To the reader: each result here is what a machine-learned model estimates the named functional would give, not a calculation or measurement. Some random noise has been added.

The estimated r2SCAN segregation energy for an extra Co atom between lattice sites where Be5Au meets Si(001) (remark: an idealized interface) is about -2.30 eV.
Within estimated r2SCAN, the segregation energy (negative when the best interface site is more stable than a site inside the semiconductor) for Al on a host lattice site at the interface between HfRh3 and Si(110) (remark: an idealized interface) comes to -2.0 eV.
For the As-on-Si substitution at an interface site in the YRh/Si(001) stack (remark: an idealized interface), estimated r2SCAN gives the best-site segregation energy as -0.4 eV.
[estimated r2SCAN] The segregation energy for the SrSi/SiGe(110) interface with the Te_Si substitutional defect (remark: an idealized interface) is -2.5 eV.
Note that the estimated r2SCAN energy of segregation (dopant at the optimal interface site minus dopant in the semiconductor) for the Ag_i defect at the junction of ErBi and Si(111) (remark: an idealized interface) is -3.1 eV.
In the estimated r2SCAN description of B substituting for Si where amorphous Al0.6Ti0.4O1.7 meets Si(001) (remark: an idealized interface; a learned potential made the glass), the segregation energy (negative when the best interface site is more stable than a site inside the semiconductor) is -0.6 eV.
Turning to an interstitial Ru atom placed at the AuSn-on-Si(110) interface (remark: an idealized interface), the estimated r2SCAN segregation energy (minimum dopant energy over interface sites minus its energy within the semiconductor) amounts to -1.45 eV.
Property: interfacial segregation energy (energy at the preferred interface site, taking the semiconductor interior as zero); system: the Nb_i defect at the buried interface of Mo-covered Si(001) (remark: an idealized interface); estimated r2SCAN value: -2.0 eV.
At the estimated r2SCAN level, the interface segregation energy (lowest-energy interface site minus semiconductor bulk site) for the Tm/SiGe(001) interface with an extra Au atom between lattice sites (remark: an idealized interface) is -3.2 eV.
